Rough figures, taken from calculations and perturbed at random

Calculations on the complex formed by Hf-site La and Hf-site Si in ferroelectric orthorhombic HfO2 with approximate hybrid DFT (HSE06) (remark: some electrons of La_Hf–Si_Hf(-3) may be the host's own) yield a transition level above valence band (-1/-3) of 4.85 eV. Calculations on Zr on Si's site next to interstitial O in alpha-quartz SiO2 (P3221) with approximate hybrid DFT (HSE06) yield a transition level above valence band (0/-1) of 3.33 eV. With approximate hybrid DFT (HSE06), we obtain for the complex formed by O-site F and Zr-site Nb in baddeleyite (ZrO2) a transition level above valence band (+2/+1) of 3.81 eV.